Crystal & Symmetry & Functional & Result \\
\hline
NbZn$_2$MnO$_6$ & R3 & ML-r2SCAN+U & energy of zero-point lattice vibrations 62.4 meV/atom \\
Cd$_3$ZnTe$_4$ & P$\bar{4}$3m & ML-r²SCAN & average volume per atom 33.4 Å³ per atom \\